Estimates for ideal, clean interfaces

Calculations on Pa-3 RuSe2(100) on I4/mmm BaO2(001) with ML-estimated r2SCAN+rVV10 yield a work of separation of 0.47 J/m2. With ML-estimated r2SCAN+rVV10, we obtain for Co₂MnGa(110) [Fm3̄m]/SrNb₄O₆(001) [P4/mmm] a work of separation of 1.78 J/m2.